Estimates, from a fitted model

Columns: ML-estimated Debye temperature [kelvin]; ML-estimated bulk modulus [gigapascals]
Pd₁.₀₁Mn₀.₄₉₅Pt₀.₄₉Hf₀.₀₀₅ is 280 181
Bi₂ZnTbO₈ is 320 140
Pb1.72Bi0.28Pd is 160 75
ZrCa₁₂As₂₁ is 300 51
Al₆Cr₆Ce is 470 111
Pb₀.₉₁Sn₀.₀₉Se₀.₄Te₀.₆ is 170 45.4
Lu2CdPd2 is 210 99
CaNaSb is 270 33.2
Pd0.12Rh0.88 is 450 254
Mn₂Sb₀.₉₇Bi₀.₀₃ is 220 53
NaAl0.98Ba0.02Si is 370 41.3
BaNi3N is 250 98
YbPt3C is 200 193
Rh5Sc2SnC2 is 350 204
BaSi₂Rh₂ is 300 71
Al₉Fe₂Sr [P6/mmm, no. 191] is 450 81
GaNa₂As₂ is 240 31.6
Cd₃Pr is 200 56
Ce4Cr18Cu18C9 is 380 147
Cu2BaTe4Sn is 180 33.5
Cu₃Al₄Hf₃Ca₂O₁₇ is 540 162
Ru₂GaV₅ is 470 217
La₀.₂₄Eu₀.₇₆ is 120 13.1
CoTaSi is 480 235